Compound  Symmetry  Case  Theory  Remark  Result
Ar (110) (Fm-3m)/Pd3P2S8 (0001) (P-3m1) heterostructure  -  -  ML-r²SCAN+rVV10 with HSE06 band edges  -  band offset CBM(film) − CBM(substrate) 4.12 eV
α-MoB-structured WB (110) covered by Mo (110)  -  -  ML-r²SCAN+rVV10  this method failed a lab check  work of adhesion (capped at twice the metal surface energy) 4.85 J m-2
BaCeAgSe3  Cmcm  -  ML-r²SCAN+rVV10 shifted to the HSE06 gap  -  direct optical absorption onset E_onset at 10 μm⁻¹ 4.56 eV
Ca5Fe18O32  R3m  -  ML-r²SCAN+U  -  energetic preference for ferromagnetism over the lowest-lying alternative ordering -166 meV per magnetic atom
C10H14F3NaO5S  P-1  -  ML-r²SCAN+rVV10 shifted to the HSE06 gap  -  589 nm birefringence 0.166
BaAu9Bi2  R-3m  -  ML-r2SCAN  -  ε2^inter(3 eV) 14.1
Y2Rh4FeAl3  P-4m2  -  ML-r2SCAN  -  density of states at the Fermi level 0.430 per eV per atom
NdLaO3  P1  calculated at 300 K  ML-r2SCAN  -  phonon thermal diffusivity 1.64 mm²/s
HoCdTi2O6  Pm  -  ML-HSE06  4f levels left out  predicted min. direct gap 1.28 eV
Sc2Zn4GaGe  Amm2  -  ML-r2SCAN  -  ε2^inter(0.75 eV) 40.8
MgCoW2S8  P1  -  ML-r²SCAN+U  -  zero-point vibrational energy 44.9 meV per atom
Sr8Ir2Zn  P21212  -  ML-r2SCAN  -  modulus of hydrostatic compression 22 GPa
Rb3Cs3CdBr8  R-3m  -  ML-r²SCAN + spin-orbit coupling  -  spin splitting of the conduction band 0.0 meV
Er3Gd6Tl2  Im-3m  -  ML-r2SCAN  -  universal anisotropy index A^U 0.32
potassium orthonitrate  P-42_1c  -  ML-r2SCAN  -  E_coh 3.58 eV/atom
Sr3Ga2Sn4  C2/m  -  ML-r2SCAN  -  lowest Drude plasma frequency 1.23 eV
Sr2MgBiSb  Cmc2_1  -  ML-r²SCAN and r²SCAN+rVV10  -  highest LO frequency of the IR-active modes 252 cm-1
Mg2GaGe  P4/mmm  -  ML-r2SCAN  -  reflectivity at the dip 56.8 %
Ca3Pd2La3  Cmmm  -  ML-r2SCAN  -  ε2^inter(1 eV) 33.2
BaTi4Cu13AgAu  P4/mmm  -  ML-r2SCAN  -  largest principal plasma frequency 3.72 eV
Bi3O2S3  I4/mmm  -  ML-r²SCAN+rVV10  -  band gap pressure coefficient -13 meV/GPa
Cu2NiMn3(PO4)6  P1  -  ML-r²SCAN+U  -  density-of-states mass md* for holes 5.2 m_0
YBaIrPd  F-43m  -  ML-r2SCAN  -  density of states at the Fermi level 0.223 per eV per atom
LiGe2N3  Cmc2_1  -  ML-r²SCAN shifted to the HSE06 gap  -  Abbe number Vd 34.7
YCa2Zn9  P4/mmm  -  ML-r2SCAN  -  real dielectric function ε1(633 nm) -16.4
Na10Cd3GeSe10  P4_2/m  -  ML-r²SCAN+rVV10  -  modulus of elasticity in tension 33.8 GPa
Sr3In2WO9  P-3m1  -  ML-r2SCAN  -  C44 67.0 GPa
Sm4Nb4BiPO18  P2_1  -  ML-r²SCAN, of the electrons alone, at long wavelengths  -  birefringence Δn 0.080
LaAlNi4Si4  P4/mmm  -  ML-r2SCAN  -  cell volume per atom 14.3 Å³/atom
V2PdTe5  C2/m  -  ML-r²SCAN+rVV10  -  Fermi-level density of states g(EF) in the presence of SOC 0.402 per eV per atom
Na2Ag2TiS4  Cc  -  ML-r²SCAN+rVV10  -  electron effective mass along c 2.05 m_0
sulfur tetrafluoride  P2_12_12_1  -  ML-r²SCAN+rVV10 and r²SCAN  -  longitudinal piezoelectric e constant maximised over direction 0.07 C m⁻²